Surrogate-model predictions

- Sr4As2O(001) grown on InTaO4(11-1): ML-predicted r2SCAN+rVV10 W_sep 0.99 J/m²
- polar orthorhombic ZrO2(100) grown on Bi2Te2S(0001): ML-predicted r2SCAN+rVV10 W_sep 0.41 J/m²